compound, symmetry, case, theory, remark, result
hexagonal tungsten diselenide, #194, "boron in an interstitial position, in the growth that favours it most", ML-r²SCAN+rVV10 with HSE06 band edges, further charges may be stable, ΔH_f (E_F = E_VBM + E_g/2) 3.37 eV
tetragonal Bi2OS2, #129, copper in an interstitial position, "an ML model of the study of a defect (r²SCAN+rVV10, against HSE06's band edges)", further charges may be stable, "formation energy of the defect with the Fermi level at mid-gap, under growth conditions that favour it 0.33 eV"
cubic calcium telluride, #225, "oxygen at the tellurium position, in the growth that favours it most", ML-r²SCAN with HSE06 band edges, further charges may be stable, ΔH_f (E_F = E_VBM + E_g/2) 1.94 eV
tetragonal Zn3BeSe4, #121, antimony at the selenium position, "an ML model of the study of a defect (r²SCAN+rVV10, against HSE06's band edges, with one trapped carrier's self-interaction removed)", further charges may be stable, "formation energy of the defect with the Fermi level at mid-gap, under growth conditions that favour it 1.17 eV"